Output of a DFT surrogate for known or invented materials.

Within ML-r²SCAN+rVV10, 2L-PtI₂ (remark: this method failed a lab check) is found to have a W_sep of 0.313 J/m2.
bilayer Ta3IrS8 was studied in ML-r²SCAN+rVV10 (remark: this method failed a lab check), where its W_sep equals 0.343 J/m2.
Within ML-r²SCAN+rVV10, 2L 1T′-WI₂ (remark: this method failed a lab check) is found to have a W_sep of 0.240 J/m2.
2L-TaC₄O₄F(H₂O)₂ was studied in ML-r²SCAN+rVV10 (remark: this method failed a lab check), where its W_sep equals 0.377 J/m2.
2L-InSb₂S₄Cl was studied in ML-r²SCAN+rVV10 (remark: this method failed a lab check), where its W_sep equals 0.412 J/m2.
2L-Ni₂HS₂ was studied in ML-r²SCAN+rVV10 (remark: this method failed a lab check), where its W_sep equals 0.437 J/m2.
Within ML-r²SCAN+rVV10, 2L-BaSnF₄ (remark: this method failed a lab check) is found to have a W_sep of 0.322 J/m2.
2L-ThS₃ was studied in ML-r²SCAN+rVV10 (remark: this method failed a lab check), where its W_sep equals 0.279 J/m2.
Within ML-r²SCAN+rVV10, 2L-Ti₂HTe₂ (remark: this method failed a lab check) is found to have a W_sep of 0.356 J/m2.
2L-K₂Pt(OH)₆ was studied in ML-r²SCAN+rVV10 (remark: this method failed a lab check), where its W_sep equals 0.557 J/m2.
Within ML-r²SCAN+rVV10, 2L-TaCoS₂ (remark: this method failed a lab check) is found to have a W_sep of 0.385 J/m2.
Within ML-r²SCAN+rVV10, bilayer HgO (remark: this method failed a lab check) is found to have a W_sep of 0.451 J/m2.